Estimates, from a fitted model

Columns: ML-estimated bandgap [eV]; ML-estimated Debye characteristic temperature [K]; ML-estimated formation enthalpy [eV/atom]; ML-estimated coefficient of thermal conductivity [W/(m K)]
SiAg8Se6 1.09 151 -0.23 0.247
InRbSi2S6 3.08 235 -1.01 1.04
CoBa2N2Cl 0.93 227 -1.16 1.60
Lu2S0.98Cu0.02O2 4.66 370 -3.59 7.3
Gd2.24Sc1.76Hf3O12 5.18 466 -3.86 1.83
orthorhombic Ag2GeTe2.08S0.92 (Imm2) 0.60 153 -0.16 0.351
ZnCu2Sn0.24Ge0.76S4 1.96 337 -0.58 2.97
InAsS4 2.75 203 -0.35 2.06
ZrSiTe4 0.76 183 -0.63 1.18
I41/amd YbAsCo2O8 2.55 392 -1.80 4.28
La0.21Pb0.79MnO3 1.63 382 -1.92 1.81
cubic Ba0.04SnSbPb1.96O6.5 (Fd-3m) 2.95 333 -1.60 2.00
RuF0.06As0.94S 1.19 471 -0.57 10.3
Rb3Si3As3Pt2S17 2.09 202 -0.71 1.02
Sn0.8Hg0.2Cl2 3.64 154 -1.07 0.55
ZnCs2I4 4.41 95.2 -1.40 0.478
Na4MgSn2Se6 1.98 209 -1.02 0.66
Ba3Na5Zn8Sb9 0.34 204 -0.52 1.08
KSiPO5 7.77 575 -2.82 3.00
FeI1.8Cl0.2 4.29 137 -0.47 1.09
ReTeSe 0.80 244 -0.33 6.6
BeLuO3 5.25 470 -3.28 6.5
In2Cd5S8 2.38 212 -0.75 3.60
AlMg4BaC2N7 3.82 463 -0.92 2.97